Within ML-r²SCAN+rVV10, bilayer InSiTe3 (remark: this method failed a lab check) is found to have a work of separation W<sub>sep</sub> of 0.260 J/m2.
LaTaO<sub>4</sub>(001) [P2<sub>1</sub>/c]/WS<sub>2</sub>(0001) [P6<sub>3</sub>/mmc], fit 2 was studied in ML-r²SCAN+rVV10 (remark: this method failed a lab check), where its W<sub>sep</sub> equals 0.40 J/m2.
Within ML-DFT-HSE06, monoclinic Ga<sub>2</sub>Nb<sub>4</sub>O<sub>13</sub> in C2/m, No. 12 is found to have a predicted E<sub>gap</sub> of 4.24 eV.
monoclinic B<sub>2</sub>H<sub>20</sub>C<sub>19</sub>N<sub>4</sub>O<sub>7</sub> in C2/c, No. 15 was studied in ML-r²SCAN+rVV10, where its CBM effective mass equals 7.7 m_0.
Within ML-r²SCAN+rVV10, a Na(110)/Al-ended LiAlO<sub>2</sub>(101) stack (remark: this method failed a lab check) is found to have a W<sub>sep</sub> of 1.14 J/m2.
Within ML-r²SCAN+rVV10, monoclinic Ba<sub>3</sub>AsS in P2<sub>1</sub>/m, No. 11 is found to have a predicted E<sub>gap</sub> of 0.00 eV.
The (0001) surface of hexagonal Ti<sub>3</sub>Ga in P6<sub>3</sub>/mmc, No. 194 was studied in ML-DFT-r2SCAN, where its r2SCAN E<sub>ad</sub>(CO) equals -3.27 eV.
The (221) surface of cubic MnRu<sub>2</sub>Fe in Fm-3m, No. 225 was studied in ML-DFT-r2SCAN, where its E<sub>surf</sub> equals 2.67 J/m2.
Within ML-r²SCAN+rVV10, orthorhombic Ge<sub>5</sub>O(AsO<sub>4</sub>)<sub>6</sub> in Cmc2<sub>1</sub>, No. 36 (remark: without LO-TO splitting) is found to have a highest optical phonon frequency at Γ of 1054 1/cm.
YSi(010) [Cmcm]/Dy<sub>2</sub>O<sub>3</sub>(110) [Ia-3] was studied in ML-r²SCAN+rVV10 (remark: this method failed a lab check), where its W<sub>sep</sub> equals 1.46 J/m2.
monoclinic AcNb<sub>7</sub>O<sub>12</sub> in P2<sub>1</sub>/c, No. 14 was studied in ML-DFT-r2SCAN, where its r2SCAN electronic dielectric constant equals 10.6.
Within ML-DFT-r2SCAN, the (021) surface of orthorhombic Pd<sub>2</sub>AuPt<sub>3</sub> in Pcca, No. 54 is found to have an E<sub>vac</sub> − E<sub>F</sub> of 5.43 eV.
MgB<sub>4</sub>(001) [Pnma] deposited on MoTe<sub>2</sub>(0001) [P6<sub>3</sub>/mmc] was studied in ML-r²SCAN+rVV10 with HSE06 band edges, where its E<sub>v</sub>(MgB<sub>4</sub>) - E<sub>v</sub>(MoTe<sub>2</sub>) equals 0.96 eV.
Within an ML model of the study of a defect (r²SCAN, against HSE06's band edges), Al on Mg's site in MgSe in Fm-3m (remark: further charges may be stable) is found to have a mid-gap defect formation energy in the most favourable chemical-potential limit of 0.15 eV.
Ga(010) on Sr2TiO4(001) (K2NiF4 structure) was studied in ML-r²SCAN+rVV10 with HSE06 band edges, where its Schottky barrier to the conduction band equals 0.33 eV.
The (010) surface of orthorhombic RhRuO<sub>4</sub> in Cmmm, No. 65 was studied in ML-BEEF-vdW, on RPBE's structures, where its E<sub>ads</sub>(O) from BEEF-vdW equals 2.01 eV.
Within ML-DFT-r2SCAN, cubic La<sub>12</sub>Rh<sub>6</sub>Sn in Im-3, No. 204 is found to have a K<sub>0</sub> of 47.4 GPa.
Within ML-r²SCAN+rVV10, rhombohedral CsBrF<sub>2</sub> in R-3m, No. 166 is found to have a hole eff. mass of 5.5 m_0.
a Fe(110)/SrMoO<sub>4</sub>(001) stack was studied in ML-r²SCAN+rVV10 (remark: this method failed a lab check), where its W<sub>sep</sub> equals 1.21 J/m2.
Within ML-DFT-r2SCAN, the (110) surface of NbAlB in Cmcm is found to have a DFT-r2SCAN adsorption energy of atomic hydrogen of -0.71 eV.
Within ML-DFT-HSE06, Ca2MgNi3As4 in P-4m2 is found to have a predicted E<sub>gap</sub> of 0.00 eV.
Within ML-DFT-r2SCAN, W<sub>36</sub>Pt<sub>31</sub>Co<sub>27</sub>Si<sub>6</sub> glass (remark: a learned potential made the glass) is found to have an E<sub>form</sub> of 0.05 eV/atom.
RuB<sub>2</sub>(100) [Pmmn]/SrTiO<sub>3</sub>(100) [Pm-3m], fit 2 was studied in ML-r²SCAN+rVV10 (remark: this method failed a lab check), where its W<sub>sep</sub> equals 1.72 J/m2.
Within ML-r²SCAN+rVV10, monoclinic TlK<sub>5</sub>I<sub>6</sub> in C2/m, No. 12 is found to have a CBM effective mass of 0.74 m_0.
Within ML-r²SCAN+D3, Ge<sub>11</sub>Si<sub>20</sub>S<sub>69</sub> glass (remark: a learned potential made the glass) is found to have a predicted electronic gap not counting tail states of 2.68 eV.
Within ML-DFT-r2SCAN, monoclinic ScAu<sub>2</sub>Cu in P2/m, No. 10 is found to have a formation energy per atom of -0.52 eV/atom.
Within ML-DFT-r2SCAN, amorphous SiO2/HfO2 with an oxide layer of 75% Mg and 25% Tl (remark: a learned potential made the glass; this method failed a lab check; the HfO2 is largely crystalline) is found to have a change in threshold voltage of -0.613 V.
amorphous SiO<sub>2</sub>/HfO<sub>2</sub> with a mixed-oxide dipole layer (75% Ba, 25% Ge) was studied in ML-DFT-r2SCAN (remark: a learned potential made the glass; this method failed a lab check; the HfO2 is largely crystalline), where its change in threshold voltage equals -1.127 V.
cubic Bi<sub>4</sub>S<sub>3</sub>F<sub>6</sub> in I-43d, No. 220 was studied in ML-DFT-HSE06, where its high-frequency dielectric constant ε<sub>∞</sub> equals 6.04.
orthorhombic La<sub>4</sub>O<sub>4</sub>Se<sub>2</sub>S in Amm2, No. 38 was studied in ML-DFT-r2SCAN, where its G-modulus equals 33.5 GPa.
Within ML-r²SCAN, quasi-harmonic to first order, Al2WN4 in I-42d is found to have a direction-averaged linear expansion coefficient α<sub>L</sub>(300 K) computed with the r2SCAN functional of 1.6 10⁻⁶/K.
Within ML-DFT-r2SCAN, tetragonal La<sub>6</sub>Mn<sub>4</sub>AlSn<sub>2</sub>Ge<sub>3</sub> in P4/mmm, No. 123 (remark: without LO-TO splitting) is found to have a highest optical phonon frequency at Γ of 248 1/cm.